Estimated by a model fitted to DFT

surrogate r²SCAN+rVV10 run on TaP(101)/MoSi2(001) finished: W_sep = 2.93 J/m²
surrogate r²SCAN+rVV10 run on W2C(111) covered by La(111) (remark: this method has passed no lab check, and failed one on pairs that react) finished: W_sep = 3.03 J/m²
surrogate r²SCAN+rVV10 run on P63/mmc Pt2B(0001) on P-3m1 PtSe2(0001) finished: W_sep = 1.09 J/m²
surrogate r²SCAN+rVV10 run on SrMg2N2(0001)/InN(0001)B finished: W_sep = 2.26 J/m²